Estimated by a model fitted to DFT

- monoclinic HfO2 in P21/c, Fe on Hf's site next to interstitial Cu: ML-estimated hybrid DFT (HSE06) (remark: shallow levels aren't counted) donor level (+/0) above Ev 2.58 eV
- 4H-SiC in P63mc, vanadium (V, which isn't a vacancy) on Si's site next to interstitial K: ML-estimated hybrid DFT (HSE06) binding energy of the complex (positive if bound) for (vanadium_Si-Kᵢ)²⁺ from vanadium_Si⁺ + Kᵢ⁺ 0.03 eV